Neural-network predictions for real and hypothetical materials:

crystal & space group & theory & daylight through a 10 nm film [%] \\
\hline
CaGa3Sn12 & P4/mmm & ML-DFT-r2SCAN & 11.3 \\
Ag$_{11}$B$_2$AsSe$_8$O$_5$ & F-43m, no. 216 & ML-DFT-r2SCAN & 75.8 \\
Au$_{16}$PtBi$_3$Cu$_6$ & Cmmm, no. 65 & ML-DFT-r2SCAN & 26.2 \\
Ba₂CaInN & P4/mmm & ML-r2SCAN+rVV10 & 48.0 \\
InSnNd & P6$_3$/mmc, no. 194 & ML-DFT-r2SCAN & 21.7 \\
Al$_2$CsSc$_2$ & P4/mbm, no. 127 & ML-DFT-r2SCAN & 37.5 \\
In$_6$NbSm & P4/mmm, no. 123 & ML-DFT-r2SCAN & 17.0 \\
Ba2Pd6CuSb & C2/m & ML-DFT-r2SCAN & 25.0 \\
Ta6Al12Ni4Pd & I-4 & ML-DFT-r2SCAN & 22.3 \\
InZnRh$_2$Ba & Imm2, no. 44 & ML-DFT-r2SCAN & 27.6 \\
PdMgCa & P-62m, no. 189 & ML-DFT-r2SCAN & 44.6 \\
Cu$_2$AsTeSe$_2$ & Cmc2$_1$, no. 36 & ML-DFT-r2SCAN & 40.4 \\